Surrogate-model predictions for materials that may not exist (not simulated directly):

We ran ML-HSE06 on the Sc$_4$N$_2$S$_3$ (101) surface (space group Pnnm) (from the bulk band edges) and found that its ionization potential is 5.64 eV.

We ran ML-r²SCAN on the (111) surface of Sc$_6$Gd$_2$Se (scandium gadolinium selenide) (space group Fm$\bar{3}$m) and found that its work function is 3.53 eV.

When BaBeSiSe4 (space group No. 40) is calculated with ML-r²SCAN, the predicted band gap is 2.68 eV.

When Ni$_{15}$MnO$_{16}$(O$_2$)$_8$ (space group Cm) is calculated with ML-r²SCAN, the shear modulus is 53 GPa.

When the $\mathrm{V_{Ti}}$[0] defect in Ti-Cr-Re compound TiCrRe$_2$ (space group Fm$\bar{3}$m) (in the titanium-rich limit) is calculated with ML-LDA, the formation energy is 4.41 eV.

When the Cd$_{32}$TeSe$_{25}$S$_6$ (01$\bar{1}$2) surface (space group R3m) is calculated with ML-r²SCAN, the surface energy is 0.38 J/m².

When the GaAs/GaP$_{0.9375}$As$_{0.0625}$ heterojunction, coherently strained to (110)-oriented GaAs is calculated with ML-HSE06 + spin-orbit coupling (remark: this method failed a lab check), the electron barrier from the first layer into the second is 0.13 eV.

When Y$_4$Fe$_6$IrRuW$_6$ (space group P4/nbm) is calculated with ML-r²SCAN, the predicted band gap is 0.00 eV.